Surrogate-model predictions

estimated r²SCAN+rVV10 predicts that orthorhombic Nb₃B₄(001) on top of B1 MgO(100) (remark: this method failed a lab check: work of separation) has an interface separation energy of 0.63 J/m2.
estimated r²SCAN+rVV10 predicts that hexagonal PtSn(10-11) on top of cubic TaN(100) has an interface separation energy of 2.12 J/m2.
estimated r²SCAN+rVV10 predicts that Pm-3m VTc(110) on P63/mmc Co(10-11) has an interface separation energy of 4.91 J/m2.
estimated r²SCAN+rVV10 gives pyrite-type PdAs₂(111) on top of hexagonal WS₂(0001) (remark: this method failed a lab check: work of separation) an interface separation energy of 0.72 J/m2.
estimated r²SCAN+rVV10 gives cubic Sc₃InN(110) on top of tetragonal CoPt(101) an interface separation energy of 2.91 J/m2.
estimated r²SCAN+rVV10 gives I4/mmm Pt2Si(101) on P-3m1 CaCd2Sb2(0001) (remark: this method failed a lab check: work of separation) an interface separation energy of 1.51 J/m2.
estimated r²SCAN+rVV10 gives cubic Nb₃Sn(111) on top of trigonal MgI₂(0001) (remark: this method failed a lab check: work of separation) an interface separation energy of 0.61 J/m2.
estimated r²SCAN+rVV10 predicts that cubic BaMoO₃(111) on top of cubic SrTl(110) has an interface separation energy of 1.5 J/m2.
estimated r²SCAN+rVV10 gives face-centered cubic Pd(110) on top of cubic ScPtSb(110) (remark: this method failed a lab check: work of separation) an interface separation energy of 3.18 J/m2.
estimated r²SCAN+rVV10 predicts that hexagonal MoP(10-11) on top of cubic Ir(111) has an interface separation energy of 4.56 J/m2.
estimated r²SCAN+rVV10 predicts that Ir(001) on a NbC(110) substrate (remark: this method has passed no lab check, and failed one on pairs that react) has a work of interfacial separation per unit area of 5.44 J/m2.
estimated r²SCAN+rVV10 predicts that trigonal PtSe₂(0001) on top of hexagonal C(0001) has an interface separation energy of 0.33 J/m2.